Estimates for ideal, clean interfaces

| formula | method | remark | result |
|---|---|---|---|
| TiTc(110) covered by TiB(210) | surrogate r2SCAN+rVV10 | - | work of separation (WoS) 4.63 J m⁻² |
| Cmcm Al2TiO5(010) on Fm-3m SrCl2(110) | surrogate r2SCAN+rVV10 | - | work of separation (WoS) 0.65 J m⁻² |
| BiO₂(100) covered by Ni(110) | surrogate r2SCAN+rVV10 | this method failed a lab check: work of separation | work of separation (WoS) 1.71 J m⁻² |
| spinel-structured MgAl₂O₄(001) covered by Ce(001) | surrogate r2SCAN+rVV10 | this method failed a lab check: a work of adhesion's change between two substrates | interfacial cleavage energy 1.03 J m⁻² |